However they are worded, all statements below give machine-learned estimates of the named method's results, not calculations or measurements. Some random noise has been added.

The ML-HSE06 prediction for the binding energy Eb (energy cost of separating the pair) for neutral pair from neutral constituents of Cr on Si's site next to Sr on Si's site in beta-Si3N4 (P63/m) is about 2.2 eV.
Note on the hafnium-phosphorus pair (Hfᵢ–P_Se) in zinc-blende ZnSe (F4̄3m): binding energy (neutral pair from neutral constituents, positive = bound) with ML-HSE06 is 3.0 eV.
Density functional theory with ML-HSE06 puts the neutral binding energy (referenced to the two isolated neutral defects, positive if pairing is favoured) for an added Pt atom on top of the layer and an extra Ag atom on the monolayer on neighbouring sites in single-layer WSe2 at about 1.7 eV.
System: interstitial hafnium next to interstitial zinc (Hf$_{\mathrm{i}}$–Zn$_{\mathrm{i}}$) in 3C-silicon carbide; functional: ML-HSE06; E$_b$ for neutral pair from neutral constituents (> 0 is attractive): 1.5 eV.
Based on ML-HSE06, the binding energy Eb for neutral defects (positive = bound) for the Ta-Ta pair (Ta_W–Ta_W) in 2H-WSe2 is estimated at 0.22 eV.
As for Bi on C's site next to F on C's site in C (Fd-3m), the E_bind (energy cost of separating the pair) for neutral pair from neutral constituents with ML-HSE06 comes out at 4.5 eV.
The ML-HSE06 binding energy (positive if they attract) (between neutral defects) for Cu on Al's site next to La on Al's site in zinc-blende AlAs (F-43m) is 0.97 eV.
Q: What is the ML-HSE06 binding energy E_b for neutral defects (energy released on pairing) for Sr on Al's site next to Ta on Al's site in zinc-blende AlAs (F-43m)? A: about 1.79 eV.
As for the chromium-niobium pair (Cr_i–Nb_i) in α-tin monoxide (#129), the E_bind (neutral defects, positive = bound) with ML-HSE06 comes out at 0.08 eV.
If ML-HSE06 is used for the nearest-neighbour configuration of the Bi-on-Te substitution and Li substituting for Te in single-layer MoTe2, the resulting neutral-pair binding energy (positive when the pair is more stable than its separate neutral parts) is 0.9 eV.
Property: binding energy (positive if they attract) (between neutral defects); system: a Pt-on-Zr substitution adjacent to a Ru-on-Zr substitution in baddeleyite (ZrO2); ML-HSE06 value: about 0.8 eV.
Entry for the Cl-Ru pair (Cl_{i}–Ru_{Hf}) in HfSiO4 (I41/amd, #141): ML-HSE06 binding energy (isolated defects minus complex) for neutral defects = 3.02 eV.
Next is F on O's site next to Sb on O's site in MgO (Fm-3m), where ML-HSE06 puts the pairing energy for neutral pair from neutral constituents (energy released on pairing) at 4.81 eV.
Property: pair binding energy (neutral charge states, negative if unbound); system: a defect pair in single-layer WS2 with an added B atom on top of the layer next to an adsorbed Ni atom; ML-HSE06 value: 1.0 eV.
Entry for interstitial Cu next to interstitial vanadium in wurtzite GaN (P63mc): ML-HSE06 E_bind for neutral defects (positive = bound) = 1.4 eV.
According to ML-HSE06, the binding energy of the complex (neutral pair from neutral constituents, > 0 is attractive) for the Sc-Bi pair (Sc_i–Bi_Mg) in cubic magnesium oxide (Fm-3m) equals 3.98 eV.
